Estimated by a model fitted to DFT

P4/mmm FePt(101) on C2/m NbAs2(20-1) by ML-predicted r2SCAN+rVV10 → work of separation 2.77 J/m²
Fm-3m ZrC(100) on R-3m KYS2(0001) by ML-predicted r2SCAN+rVV10 (remark: this method failed a lab check: work of separation) → work of separation 0.27 J/m²
Mg(10-10) [P63/mmc] covered by Nb4AlC3(0001) [P63/mmc] by ML-predicted r2SCAN+rVV10 → work of separation 3.03 J/m²
CuAl2(101) [I4/mcm] covered by Cr2AlC(0001) [P63/mmc] by ML-predicted r2SCAN+rVV10 → work of separation 4.12 J/m²
P213 CoSi(110) on F-43m NbFeSb(110) by ML-predicted r2SCAN+rVV10 (remark: this method failed a lab check: work of separation) → work of separation 3.61 J/m²
P-3m1 NiTe2(0001) on Pnma SnS(100) by ML-predicted r2SCAN+rVV10 (remark: this method failed a lab check: work of separation) → work of separation 0.39 J/m²
Bi2In4S9(001) [P21/m] covered by V2Se9(110) [C2/c] by ML-predicted r2SCAN+rVV10 → work of separation 0.45 J/m²
HfO2(210) [Pca21] covered by NdZn(110) [Pm-3m] by ML-predicted r2SCAN+rVV10 (remark: this method failed a lab check: work of separation) → work of separation 1.65 J/m²